Calculated results with some random noise added

When substitutional hafnium on the indium sublattice next to a vacant indium site in crystalline InGaZnO4, with Ga and Zn ordered in rows is calculated with approximate HSE06 (remark: the host may rearrange around Hf_In–v_In(+1); Hf_In–v_In can rearrange into a lower defect; the host may rearrange around v_In(0)), the binding energy for E_F pinned at the valence band's top is 0.02 eV.
When the first-neighbour pair formed by As substituting for Te and the In_Cd substitutional defect in zinc-blende CdTe is calculated with approximate HSE06, the binding energy for As_Te(-1) + In_Cd(+1) → As_Te–In_Cd(0) is 0.82 eV.
When the nearest-neighbour pair of the Ti_Hf substitutional defect and Ca at a site normally held by Hf in monoclinic HfO2 is calculated with approximate HSE06 (remark: the host may rearrange around Ca_Hf–Ti_Hf(0); the host may rearrange around Ca_Hf(0)), the binding energy (attraction positive) for Ca_Hf(0) + Ti_Hf(0) → Ca_Hf–Ti_Hf(0) is 0.65 eV.
When the In_Ga-N_O pair in β-Ga2O3 is calculated with approximate HSE06 (remark: In_Ga–N_O(+5) can rearrange into a lower defect; the host may rearrange around In_Ga–N_O(+5); In_Ga–N_O(+5) may not be converged), the association energy for In_Ga(0) + N_O(+4) + h⁺ → In_Ga–N_O(+5) is -1.38 eV.